Estimated by a model fitted to DFT

Within estimated r²SCAN+rVV10, a film of ZrRh₃(100) on NdS₂(100) (remark: this method failed a lab check: work of separation) is found to have an interface separation energy of 2.9 J m-2.
Within estimated r²SCAN+rVV10, TiAl(101) on TiSi2(001) (C54 structure) (remark: this method has passed no lab check, and failed one on pairs that react) is found to have a work of interfacial separation per unit area of 3.8 J m-2.
Within estimated r²SCAN+rVV10, a film of NdS(100) on MoSi₂(110) is found to have an interface separation energy of 1.8 J m-2.
P213 RhSi(100) on F-43m ScPdSb(110) was studied in estimated r²SCAN+rVV10 (remark: this method failed a lab check: work of separation), where its interface separation energy equals 2.2 J m-2.
Within estimated r²SCAN+rVV10, a film of CdZnTe₂(100) [zincblende (110)] on RuTe₂(100) is found to have an interface separation energy of 0.7 J m-2.
Within estimated r²SCAN+rVV10, R-3m NaN3(01-12) on Cmc21 SrBi2Ta2O9(100) is found to have an interface separation energy of 0.7 J m-2.
the Na(110)/N-terminated TaN(101̄2) (tungsten carbide type) interface was studied in estimated r²SCAN+rVV10 (remark: this method has passed no lab check, and failed one on pairs that react), where its work of interfacial separation per unit area equals 1.4 J m-2.
a film of ScRh₃(111) on SiS₂(100) was studied in estimated r²SCAN+rVV10 (remark: this method failed a lab check: work of separation), where its interface separation energy equals 2.2 J m-2.
Within estimated r²SCAN+rVV10, Pn-3m Cu2O(111) on R-3m RbSmO2(0001) is found to have an interface separation energy of 0.5 J m-2.
Within estimated r²SCAN+rVV10, Ba(110) on SnO2(110) (rutile structure) (remark: this method failed a lab check: a work of adhesion's change between two substrates) is found to have a work of interfacial separation per unit area of 2.4 J m-2.
Within estimated r²SCAN+rVV10, a film of LaTe(100) on ScN(100) (remark: this method failed a lab check: work of separation) is found to have an interface separation energy of 0.8 J m-2.
Within estimated r²SCAN+rVV10, Pm-3n Nb3Te(111) on P63/mmc Sr(10-10) is found to have an interface separation energy of 1.7 J m-2.
Within estimated r²SCAN+rVV10, a film of Co₂B(110) on Mo(110) is found to have an interface separation energy of 5.4 J m-2.
Cu(001) on CoSi2(110) (fluorite structure) was studied in estimated r²SCAN+rVV10 (remark: this method has passed no lab check, and failed one on pairs that react), where its work of interfacial separation per unit area equals 3.3 J m-2.
the Pt(001)/ζ-Fe2N-type W₂C(101) interface was studied in estimated r²SCAN+rVV10 (remark: this method has passed no lab check, and failed one on pairs that react), where its work of interfacial separation per unit area equals 4.9 J m-2.
a film of Ni₃Sn₄(001) on Ba₃Nb₂O₈(011̄2) was studied in estimated r²SCAN+rVV10 (remark: this method failed a lab check: work of separation), where its interface separation energy equals 0.6 J m-2.
a film of Ag(100) on K(110) was studied in estimated r²SCAN+rVV10, where its interface separation energy equals 0.9 J m-2.
Within estimated r²SCAN+rVV10, the Ce(111)/BaO-terminated cubic perovskite-type BaSnO₃(001) interface (remark: this method failed a lab check: a work of adhesion's change between two substrates) is found to have a work of interfacial separation per unit area of 1.5 J m-2.
a film of TaSi₂(0001) on NbAs(001) was studied in estimated r²SCAN+rVV10, where its interface separation energy equals 5 J m-2.
Ni(111) on Ti5Si3(10−10) (Mn5Si3 structure) was studied in estimated r²SCAN+rVV10 (remark: this method has passed no lab check, and failed one on pairs that react), where its work of interfacial separation per unit area equals 4.6 J m-2.
Within estimated r²SCAN+rVV10, P4/mmm NbRu(111) on C2/m CuAl(10-1) is found to have an interface separation energy of 4.5 J m-2.
a film of Co₂MnAl(100) on Cs(100) was studied in estimated r²SCAN+rVV10, where its interface separation energy equals 1 J m-2.
Within estimated r²SCAN+rVV10, a film of HoMg(100) on LaOBr(001) (remark: this method failed a lab check: work of separation) is found to have an interface separation energy of 0.6 J m-2.
P63/mmc Be(10-10) on Pnma Cr3C(010) was studied in estimated r²SCAN+rVV10, where its interface separation energy equals 5.2 J m-2.
a film of Pd₃S(110) on LaCuO₃(101̄4) was studied in estimated r²SCAN+rVV10, where its interface separation energy equals 1.6 J m-2.
Within estimated r²SCAN+rVV10, a film of CaAgAs(101̄0) on Li₃As(0001) is found to have an interface separation energy of 1.3 J m-2.
Within estimated r²SCAN+rVV10, a film of PdAs₂(100) on MoP₂(010) is found to have an interface separation energy of 1.4 J m-2.
a film of Fe(111) on Hf₅Ge₃(0001) was studied in estimated r²SCAN+rVV10, where its interface separation energy equals 4 J m-2.
Within estimated r²SCAN+rVV10, a film of K₂HgO₂(001) on CaHI(001) is found to have an interface separation energy of 0.2 J m-2.
a film of PdSi(101) on SrIn₂P₂(0001) was studied in estimated r²SCAN+rVV10 (remark: this method failed a lab check: work of separation), where its interface separation energy equals 2 J m-2.
Within estimated r²SCAN+rVV10, a film of hexagonal YSi₂(101̄1) on Ga₂Te₅(100) (remark: this method failed a lab check: work of separation) is found to have an interface separation energy of 0.6 J m-2.
Within estimated r²SCAN+rVV10, a film of Sc₂O₃(110) on Bi₁₂GeO₂₀(110) is found to have an interface separation energy of 1.3 J m-2.